{"compound": "Al(110)/MoTe2 monolayer junction", "method": "ML-r2SCAN+rVV10", "W_ad (unrelaxed) [J/m²]": 0.58}
{"compound": "largely disordered Cr3Zr/a-Al2O3", "method": "ML-DFT-r2SCAN", "remark": "a learned potential made the glass; this method failed a lab check", "effective work function [eV]": 3.62}
{"compound": "Tl2Sb2H4SBr6", "space_group": "#2", "method": "ML-r2SCAN+rVV10", "hole effective mass [m₀]": 1.32}
{"compound": "Sb7TePd16", "space_group": "#5", "method": "ML-DFT-r2SCAN", "rigidity modulus [GPa]": 28.6}
{"compound": "rhombohedral Al2O3(01-12)/orthorhombic Si2N2O(110) heterojunction", "method": "ML-r2SCAN+rVV10 with HSE06 band edges", "VBO (Al2O3 relative to Si2N2O) [eV]": -1.20}
{"compound": "KTa0.75Nb0.25O3/NaTaO3 on SrTiO3(001)", "method": "an ML model of a dielectric-dependent hybrid+SOC", "remark": "this method failed a lab check", "VBO (KTa0.75Nb0.25O3 relative to NaTaO3) [eV]": 0.18}
{"compound": "La solute in Co at 500 K", "method": "ML-DFT-r2SCAN", "ΔG_seg at grain boundaries [eV]": -1.98}
{"compound": "a-HfO2-La2O3-TiO2 (molar ratio 82.5:5.8:11.6)", "method": "ML-r2SCAN+rVV10", "remark": "a learned potential made the glass", "elastic modulus [GPa]": 136}